A fitted model's guesses for possibly hypothetical materials.

Ca4Mg3Re [#123]
functional: ML-DFT (r2SCAN)
ratio of bulk modulus to shear modulus: 1.72

CaRhB [P-62m]
functional: ML-DFT (r2SCAN)
ratio of bulk modulus to shear modulus: 1.95

BrEuHO [#12]
functional: ML-DFT (r2SCAN)
ratio of bulk modulus to shear modulus: 2.27

Ce6VInSe8O8 [Pmn21]
functional: ML-r²SCAN+rVV10
ratio of bulk modulus to shear modulus: 2.32

Lu3Sc [#194]
functional: ML-DFT (r2SCAN)
ratio of bulk modulus to shear modulus: 1.44

Ir5P2Y2 [#123]
functional: ML-DFT (r2SCAN)
ratio of bulk modulus to shear modulus: 1.77

GaMgRh2 [#225]
functional: ML-DFT (r2SCAN)
ratio of bulk modulus to shear modulus: 1.88

Nd2Ru2S7 [#227]
functional: ML-DFT (r2SCAN)
ratio of bulk modulus to shear modulus: 2.20